Provenance: each value below was estimated by a machine-learned model emulating the named method, and none was calculated or measured. Some random noise has been added.

Checked the estimated HSE06 defect binding energy (pair and separate parts all uncharged, positive means bound) for the Mn-on-Si substitution in the first coordination shell of one Te atom in place of a host Si atom in silicon and got 2.4 eV.
The predicted binding energy (cost of moving the two defects far apart, all species neutral) for SiGe (F-43m) containing a single Ge vacancy and substitutional Ta on the Si site as nearest neighbours, using estimated HSE06, is about 2.8 eV.
The estimated HSE06 data give the neutral-state binding energy for a defect pair in germanium with substitutional Ni next to Na occupying one Ge site as 1.4 eV.
In this work, the binding energy (cost of moving the two defects far apart, all species neutral) for the nearest-neighbour configuration of B substituting for Si and a single In atom replacing Ge in SiGe, ordered as zinc blende (the real alloy is random) at the estimated HSE06 level is 0.65 eV.
Applied to one Ta atom in an interstitial position and a single Nb atom replacing Ge on neighbouring sites in germanium, estimated HSE06 gives the pairing energy (isolated neutral defects minus neutral pair, positive if bound) as about 1.7 eV.
